Machine-learning estimates, not calculations

formula & method & remark & result \\
\hline
IrSi (101)/Gd2BiO2 (001) & surrogate r2SCAN+rVV10 & - & interface separation energy 2.8 J/m^2 \\
Pd2B (010)/cubic CdSe (110) & surrogate r2SCAN+rVV10 & this method failed a lab check: work of separation & interface separation energy 1.1 J/m^2 \\
YRh2 (111)/Ta (111) & surrogate r2SCAN+rVV10 & - & interface separation energy 4.26 J/m^2 \\
Pt (100)/AlAs (111)B & surrogate r2SCAN+rVV10 & this method failed a lab check: work of separation & interface separation energy 3.36 J/m^2 \\
Fe3Al (100)/Ba2ZnO3 (001) & surrogate r2SCAN+rVV10 & this method failed a lab check: work of separation & interface separation energy 1.18 J/m^2 \\
Nb3Al2C (110)/Fe (110) & surrogate r2SCAN+rVV10 & - & interface separation energy 3.75 J/m^2 \\
TiO2 (110) (brookite structure)–Pb (001) interface & surrogate r2SCAN+rVV10 & this method failed a lab check: a work of adhesion's change between two substrates & work of interfacial separation per unit area 0.45 J/m^2 \\
NaYS2 (10-14)/SrTiO3 (110) & surrogate r2SCAN+rVV10 & - & interface separation energy 0.88 J/m^2 \\
cubic TaN (100)/CoAl (100) & surrogate r2SCAN+rVV10 & - & interface separation energy 4.19 J/m^2 \\
VTc (111)/TlBiS2 (0001) & surrogate r2SCAN+rVV10 & this method failed a lab check: work of separation & interface separation energy 1.65 J/m^2 \\
YIr2 (111)/FeSn (0001) & surrogate r2SCAN+rVV10 & - & interface separation energy 4.01 J/m^2 \\
NbC (001) (rock salt structure)–Al (001) interface & surrogate r2SCAN+rVV10 & this method has passed no lab check, and failed one on pairs that react & work of interfacial separation per unit area 1.7 J/m^2 \\